Surrogate-model predictions

β-Si3N4, P in interstitial configuration in the 0 charge state
functional: ML-estimated r2SCAN
migration barrier: 0.56 eV

zinc-blende ZnTe, Hf at a Zn site next to the Te vacancy
functional: ML-predicted HSE06
binding energy (positive if they attract) (Hf_Zn(+2) + v_Te(+2) → Hf_Zn–v_Te(+4)): -1.29 eV

Hf0.5Zr0.5O2 in hafnia's polar orthorhombic form, with Hf and Zr in alternate (001) planes, interstitially diffusing Au carrying total charge +1
functional: ML-HSE06
activation energy for migration: 1.29 eV

ferroelectric orthorhombic HfO2, nearest-neighbour pair of the B-on-Hf substitution and S occupying one O site
functional: ML-predicted HSE06
binding energy (positive if they attract) (between neutral defects): 2.79 eV

litharge-type SnO, complex of an In_Sn substitution and Sr on the Sn site
functional: ML-predicted HSE06
energy released by the reaction In_Sn(-1) + Sr_Sn(0) → In_Sn–Sr_Sn(-1): -0.03 eV

Si2N2O (Cmc21), Hf_Si substitution beside B substituting for Si
functional: ML-HSE06
remark: shallow levels aren't counted
thermodynamic +1/0 level above the valence band: 0.35 eV

B4 ZnO, Na_Zn-Na_Zn pair
functional: estimated HSE06
fixed-charge binding energy (q = -2): -0.56 eV

alpha-quartz SiO2 (P3221), Ga_O-Zn_Si complex
functional: ML-predicted HSE06
binding energy associated with Ga_O(+1) + Zn_Si(-1) → Ga_O–Zn_Si(0): 4.82 eV

zinc-blende AlAs, complex of one Cu atom in an interstitial position and the Sr-on-Al substitution at nearest-neighbour separation
functional: ML-predicted HSE06
remark: shallow levels aren't counted
transition level above valence band (+2/+1): 0.01 eV

β-Ga2O3 (C2/m), Cl_O-Co_i pair
functional: ML-HSE06
complex binding energy, Cl_O(+1) + Co_i(+2) → Cl_O–Co_i(+3): -0.96 eV

3C-GaP, S on P's site next to a vacancy of Ga
functional: ML-HSE06
remark: shallow levels aren't counted
+1/0 level relative to the VBM: 0.01 eV

GaN, -1 state of Au on interstitial sites, wurtzite
functional: ML-predicted r2SCAN
migration enthalpy: 0.87 eV

wurtzite AlN (P63mc), Zn at an Al site beside As in place of one N atom
functional: estimated HSE06
binding energy with pair and constituents neutral: 1.63 eV

rhombohedral LaAlO3, Lu_Al-Ni_Al complex
functional: ML-HSE06
energy gain upon Lu_Al(0) + Ni_Al(-1) → Lu_Al–Ni_Al(-1): 0.06 eV

GeO2, vacancy-mediated Ga_Ge (V_Ge partner) in charge state -5, rutile
functional: estimated r2SCAN
migration barrier: 2.5 eV

theta-Al2O3, Li_Al substitution next to an Al vacancy
functional: ML-HSE06
remark: shallow levels aren't counted
-2/-3 thermodynamic level (from VBM): 2.31 eV

bixbyite Sc2O3, Ga_Sc-S_O pair
functional: ML-predicted HSE06
binding energy (positive if they attract) (Ga_Sc(-2) + S_O(0) → Ga_Sc–S_O(-2)): 0.95 eV

zinc-blende SiGe, Ni at an interstitial site and an interstitial Mn atom on neighbouring sites, an ordered alloy
functional: ML-predicted HSE06
charge-conserving binding energy for Mn_i(0) + Ni_i(0) → Mn_i–Ni_i(0): 0.38 eV

diamond cubic Si, In at a Si site next to substitutional Pd on the Si sublattice
functional: ML-estimated HSE06
remark: shallow levels aren't counted
transition level above valence band (0/-1): 0.76 eV

fcc Ir, interstitially diffusing B
functional: estimated r2SCAN
diffusion barrier: 1.5 eV

zinc-blende GaAs (F-43m), Lu on Ga's site next to Si on As's site
functional: estimated HSE06
charge-conserving binding energy for Lu_Ga(0) + Si_As(-1) + h⁺ → Lu_Ga–Si_As(0): 0.09 eV

monoclinic ZrO2 (P21/c), B-on-Zr substitution and the Ba-on-Zr substitution side by side
functional: ML-HSE06
stabilization energy of the pair in B_Zr(0) + Ba_Zr(0) → B_Zr–Ba_Zr(0): 2.14 eV

HfSiO4 (I41/amd), P migration by the interstitial mechanism, zircon-type, charge +3
functional: estimated HSE06
migration barrier: 1.86 eV

bulk hexagonal BN, B on N's site next to Zn on B's site
functional: estimated HSE06
remark: shallow levels aren't counted
energy of the 0/-1 transition below the conduction band bottom: 2.5 eV